barium trisulfide (Aea2), sulfur-site nitrogen, in the growth regime where the defect forms most readily by ML-r²SCAN+rVV10 with HSE06 band edges (remark: further charges may be stable) → defect formation energy E^f for a mid-gap Fermi level 2.75 eV
Ca2Cu2US5 (C2/m), S vacancy, in the growth that favours it most by ML-r²SCAN+rVV10 with HSE06 band edges (remark: further charges may be stable) → defect formation energy E^f for a mid-gap Fermi level 2.40 eV